Surrogate-model predictions

surrogate r2SCAN+rVV10 predicts that tetragonal MgF₂(100) covered by body-centered cubic Li(110) (remark: this method failed a lab check: work of separation) has an interface separation energy of 0.64 J/m^2.
surrogate r2SCAN+rVV10 predicts that P-3m1 Ta2C(0001) on Pnnm InS(101) (remark: this method failed a lab check: work of separation) has an interface separation energy of 3 J/m^2.
surrogate r2SCAN+rVV10 predicts that tetragonal TaP(101) covered by bct In(001) has an interface separation energy of 1.94 J/m^2.
surrogate r2SCAN+rVV10 gives B1 KF(100) covered by palmierite-type Sr₃V₂O₈(01-12) an interface separation energy of 0.49 J/m^2.
surrogate r2SCAN+rVV10 gives hexagonal Hf₂S(10-12) covered by hexagonal NbAu₂(11-20) an interface separation energy of 3.71 J/m^2.
surrogate r2SCAN+rVV10 predicts that cubic NaBr(100) covered by anti-K2NiF4-type Ca₄Bi₂O(001) has an interface separation energy of 0.32 J/m^2.
surrogate r2SCAN+rVV10 gives face-centered cubic Au(100) covered by tetragonal Fe₂B(101) an interface separation energy of 2.9 J/m^2.
surrogate r2SCAN+rVV10 gives tetragonal Nb₅Te₄(110) covered by CuAu-type NbIr(101) an interface separation energy of 2.02 J/m^2.
surrogate r2SCAN+rVV10 predicts that hexagonal Ti(10-10) covered by hexagonal TiB₂(10-12) has an interface separation energy of 6.06 J/m^2.
surrogate r2SCAN+rVV10 predicts that trigonal Co₂AlSi₂(0001) covered by orthorhombic YGe₃(010) has an interface separation energy of 2.49 J/m^2.
surrogate r2SCAN+rVV10 predicts that monoclinic TiS₃(10-1) covered by tetragonal NbTe₄(110) (remark: this method failed a lab check: work of separation) has an interface separation energy of 0.28 J/m^2.
surrogate r2SCAN+rVV10 predicts that tetragonal Tb₂O₂Te(101) covered by tetragonal Sn(110) (remark: this method failed a lab check: work of separation) has an interface separation energy of 0.8 J/m^2.